Surrogate-model predictions

estimated HSE06 predicts that Zn on Zr's site next to a vacancy of O in monoclinic ZrO2 (P21/c) has a stabilization energy of the pair in Zn_Zr(0) + v_O(+2) → Zn_Zr–v_O(+2) of 1.17 eV.
ML-HSE06 gives a Sb atom occupying a Ge site beside Li in place of one Ge atom in diamond-cubic Ge a charge-neutral pair binding energy of 1.6 eV.
ML-predicted HSE06 gives an Al atom occupying a Zn site paired with Na substituting for Zn in InGaZnO4 (P2/m) (an ordered alloy) a pair binding energy for a Fermi level at mid-gap of 0.46 eV.
estimated HSE06 gives a complex of carbon substituting for oxygen and interstitial nitrogen in Hf0.5Zr0.5O2 in hafnia's polar orthorhombic form, with Hf and Zr in alternate (001) planes a Fermi-level-dependent binding energy at mid-gap of 3.05 eV.
estimated HSE06 predicts that an extra, interstitial F atom paired with a H interstitial in zinc-blende ZnSe (F-43m) has a binding energy of the neutral pair of 2.92 eV.
estimated HSE06 gives a Si atom occupying an O site next to Ta substituting for Hf in polar orthorhombic HfO2 (Pca21) a binding energy of the +3 complex of 0.45 eV.
ML-estimated HSE06 predicts that a nearest-neighbor pair of interstitial Li and Nb in place of one Mo atom in 2H-MoS2 (P63/mmc) has a binding energy with the Fermi level at mid-gap of 0.37 eV.
ML-estimated HSE06 gives a nearest-neighbor pair of substitutional S on the O sublattice and Ag substituting for Si in α-quartz SiO2 an energy gain upon Ag_Si(0) + S_O(+1) → Ag_Si–S_O(+1) of 5.34 eV.
ML-HSE06 predicts that a complex of a vanadium interstitial defect and Be on a lattice site in diamond (C) has a binding energy of the complex (Be<sub>C</sub>[2-] + vanadium<sub>i</sub>[+] → (Be<sub>C</sub>–vanadium<sub>i</sub>)[-], energy released on pairing) of 3.72 eV.
ML-predicted HSE06 predicts that the nearest-neighbour pair of Sb occupying one Ga site and the Sc-on-Ga substitution in wurtzite GaN has a complex binding energy for total charge +2 of 0.04 eV.
surrogate HSE06 gives Sc at a site normally held by C paired with one Cr atom in an interstitial position at nearest-neighbour distance in 4H-SiC a binding energy (Fermi level at the conduction band's bottom) of 0.67 eV.
surrogate HSE06 predicts that one C atom in place of a host O atom with Ga substituting for La as its nearest neighbour in hexagonal La2O3 has a pair binding energy for a Fermi level at mid-gap of 1.95 eV.
estimated HSE06 predicts that potassium on the gallium site next to niobium in place of one gallium atom in β-Ga2O3 has a binding energy of the complex formed via K_Ga(-2) + Nb_Ga(+2) → K_Ga–Nb_Ga(0) of 1.82 eV.
ML-HSE06 gives the In_Si substitutional defect with the Ni interstitial as its nearest neighbour in zinc-blende SiGe (F-43m) (an ordered alloy) a neutral complex dissociation energy of 0.56 eV.
estimated HSE06 gives K at an interstitial site paired with an extra Fe atom between lattice sites at nearest-neighbour distance in bixbyite In2O3 an energy lowering upon pairing, Fe_i(+2) + K_i(+1) → Fe_i–K_i(+3) of -0.5 eV.
ML-predicted HSE06 predicts that the Sn_Ge-Ti_Ge pair in quartz-type GeO2 has a pair binding energy at total charge +1 of 0.18 eV.